Estimates, from a fitted model

Columns: ML-estimated band gap [eV]; ML-estimated heat of formation [eV/atom]; ML-estimated atomic volume [Å³]; ML-estimated static dielectric constant; ML-estimated highest zone-centre phonon frequency [cm⁻¹]
Rb2Al2GeS6: 3.4, -1.27, 26.6, 7.3, 530
Sr2NdIrO6: 0.62, -2.57, 14.17, 17.9, 710
K0.5Na1.5Ge2Se5: 2.3, -0.71, 27.8, 9.5, 330
Be0.16Zn0.84Se: 3.0, -0.88, 21.7, 9.0, 470
InP0.88Sb0.12: 1.1, -0.31, 26.4, 13.6, 320
strontium iron gallium selenide Sr2FeGaSe5: 1.1, -1.33, 25.6, 13.8, 280
calcium strontium bismuth oxide Ca0.95Sr0.05Bi2O4: 3.1, -1.83, 17.41, 18.9, 650
lithium nickel tin telluride Li2NiSn3Te8: 0.29, -0.42, 28.9, 23.1, 280
Tl2Hg2.91Cd0.09Te4: 0.9, -0.22, 31.3, 30.5, 170
Cs2AgBi0.92Sb0.08Br6: 2.1, -1.26, 36.2, 13.1, 180
potassium rubidium scandium sulfide K8.46Rb0.54Sc13S24: 2.7, -2.05, 23.0, 13.5, 370
KVH3NO3: 3.1, -1.43, 11.98, 6.5, 2500
Li2Si0.5Pt0.5O3: 2.9, -2.18, 9.11, 8.7, 820
InHg4As3.07Br2.93: 1.7, -0.38, 27.7, 17.4, 250
C0.92Ir0.08: 2.5, 0.21, 9.29, 7.7, 1600
Al0.45Zn0.55Sb0.8Te0.2: 1.5, -0.30, 27.7, 12.6, 330